A fitted model's guesses (not calculations)

[ML-r2SCAN meta-GGA] Ga3O4 (space group P63mc): K_0 = 131 GPa
[ML-r²SCAN+rVV10 with HSE06 band edges] cubic Cs2AgLuCl6 (space group Fm-3m, no. 225), Ba dopant on a Cs site (remark: further charges may be stable): (+/0) CTL above the VBM = 4.27 eV
[ML-r2SCAN meta-GGA] orthorhombic LiScGeSe3 (space group Cmcm, no. 63): hole effective mass = 0.52 m_0
[ML-r2SCAN meta-GGA] orthorhombic TiTeS2O8 (space group Ibca, no. 73): r2SCAN electronic dielectric constant = 4.16
[ML-r2SCAN meta-GGA] Ta impurity in Au at T = 600 K: grain-boundary segregation free energy ΔG_seg = -0.16 eV
[an ML model of the study of a defect (r²SCAN, against HSE06's band edges)] Ag5Al25Se2S38 (space group C2), interstitial H (remark: further charges may be stable): E_f(defect) at E_F = (E_V + E_C)/2 for the most favorable chemical potentials = 1.43 eV
[an ML model of the study of adsorption in HSE06+D4 (starting from r²SCAN's structures)] rhombohedral molybdenum tribromide (MoBr3) (space group R-3m, no. 166), (11-23) surface: adsorption energy E_ads of H2O calculated using HSE06 with the D4 dispersion correction = -0.79 eV
[ML-r²SCAN+rVV10 with HSE06 band edges] I4/mmm TiAl3(112) on P2/c InNbO4(010) (remark: this method failed a lab check): electron Schottky barrier = 0.73 eV
[ML-r²SCAN+rVV10] cubic TbMg(100)/orthorhombic CaZrO3(010) stack (remark: this method failed a lab check): work of separation W_sep = 2.21 J m⁻²
[ML-HSE06 + spin-orbit coupling] interface of AlAs1−xSbx (x = 0.6875) with AlAs1−xPx (x = 0.0625), (001) orientation, at the in-plane lattice constant of GaAs (remark: this method failed a lab check): valence band lineup (AlAs0.3125Sb0.6875 measured from AlAs0.9375P0.0625) = 1.08 eV
[ML-HSE06 hybrid DFT] orthorhombic Ba2Mg2(CN2)N2 (space group Pnma, no. 62): high-frequency relative permittivity = 4.52
[ML-r²SCAN+D3] amorphous Ga–Ge–Si–Te (12 at.% Ga, 35 at.% Ge, 7 at.% Si and 46 at.% Te) (remark: a learned potential made the glass): ΔE_f = -0.01 eV/atom
[ML-r2SCAN meta-GGA] orthorhombic CrPt2Si3 (space group Pmc21, no. 26): K_0 = 191 GPa
[ML-r2SCAN meta-GGA] Ga3Pd4Si (space group P4/mmm): shear modulus = 36.3 GPa
[ML-r²SCAN+rVV10] CsYbMo2O8 (space group Pccm): predicted VBM–CBM gap = 0.81 eV
[ML-r2SCAN meta-GGA] orthorhombic La5Hf5Al10Sb2 (space group Amm2, no. 38): ρ(300 K) = 113 uOhm cm
[ML-r2SCAN meta-GGA] a-SiO2/a-HfO2 (Th oxide layer, 10.9×10¹⁴ cations cm⁻²) (remark: a learned potential made the glass; this method failed a lab check; the HfO2 is largely crystalline): V_t shift = -0.413 V
[ML-r²SCAN+rVV10 with HSE06 band edges] ML MoTe2 in contact with Ag(110) (remark: this method failed a lab check): electron Schottky barrier = 0.40 eV
[ML-r²SCAN+rVV10] amorphous BiSiNbOx (Bi:Si:Nb = 64:19:17) (remark: a learned potential made the glass): volumetric mass density = 6.93 g/cm3
[ML-r²SCAN with hybrid band edges] a-TbO1.29P0.14/Si3Ge interface (remark: a learned potential made the glass; this method failed a lab check; 4f levels left out): conduction band lineup (Tb1O1.29P0.14 measured from Si3Ge) = 1.77 eV
[ML-r2SCAN meta-GGA] Nb3Pt on top of Si(110), with interfacial Pt: interfacial energy σ = -0.14 J m⁻²
[an ML model of a dielectric-dependent hybrid + spin-orbit coupling] SrSnO3/CaSnO3 on CaZrO3(001) (remark: this method failed a lab check): conduction band lineup (CaSnO3 measured from SrSnO3) = 0.26 eV
[ML-r2SCAN meta-GGA] tetragonal Y2IrGa8 (space group P4/mmm, no. 123): predicted VBM–CBM gap = 0.00 eV
[ML-G0W0 with spin-orbit coupling] orthorhombic Hf3WN6 (space group Cmc21, no. 36): predicted VBM–CBM gap = 2.71 eV
[ML-r2SCAN meta-GGA] rhombohedral In3Se (space group R-3m, no. 166), (01-111) surface: surface energy per unit area = 0.32 J m⁻²
[ML-r²SCAN+rVV10 with HSE06 band edges] orthorhombic HfGe2(010)/monoclinic As2Se3(010) (remark: this method failed a lab check): electron Schottky barrier = 1.08 eV
[ML-r2SCAN meta-GGA] crystalline Ti3Ir/a-Al2O3 interface (remark: a learned potential made the glass; this method failed a lab check): effective work function (EWF) = 3.89 eV
[ML-r2SCAN meta-GGA] Ta4Nb4Al15Ir12W4 (space group Amm2): ΔH_f = -0.72 eV/atom
[ML-r²SCAN+rVV10] amorphous ZrSiAlOx (Zr:Si:Al = 51:33:16) (remark: a learned potential made the glass): E = 107 GPa
[ML-r²SCAN with HSE06 band edges] YC2 on top of InAlAs2(001) (remark: this method failed a lab check): electron Schottky barrier = 0.31 eV
[ML-HSE06+D3] orthorhombic Mg2SnSe2S (space group Cmc21, no. 36): predicted VBM–CBM gap = 2.43 eV
[ML-DD-RSH-CAM] tetragonal PtGeO4 (space group I41md, no. 109), Ge-on-Pt antisite defect (remark: further charges may be stable): (+/0) CTL above the VBM = 0.41 eV